Within ML-r²SCAN, Ni2Ti3V(PO4)6 in P1 is found to have an average linear thermal expansion coefficient at 300 K of 4 ×10⁻⁶ K⁻¹. Hf2Sb3 in P4/nmm was studied in ML-r2SCAN+rVV10, quasi-harmonic to first order, where its αV/3 at 300 K (r2SCAN) equals 11 ×10⁻⁶ K⁻¹. Within ML-r²SCAN, SrGe2O5 in Cmce is found to have an average linear thermal expansion coefficient at 300 K of 10 ×10⁻⁶ K⁻¹. Within ML-r²SCAN, BaCo2Si2 in I4/mmm is found to have an average linear thermal expansion coefficient at 300 K of 10 ×10⁻⁶ K⁻¹. Within ML-r2SCAN, quasi-harmonic to first order, V2WHf in Fm-3m is found to have an αV/3 at 300 K (r2SCAN) of 7 ×10⁻⁶ K⁻¹. Within ML-r2SCAN, quasi-harmonic to first order, Cs4AsO3 in P-3m1 is found to have an αV/3 at 300 K (r2SCAN) of 28 ×10⁻⁶ K⁻¹. Ti5MoN3 in P-3 was studied in ML-r2SCAN, quasi-harmonic to first order, where its αV/3 at 300 K (r2SCAN) equals 6 ×10⁻⁶ K⁻¹. Within ML-r2SCAN+rVV10, quasi-harmonic to first order, CdInAsS in R3m is found to have an αV/3 at 300 K (r2SCAN) of 5 ×10⁻⁶ K⁻¹.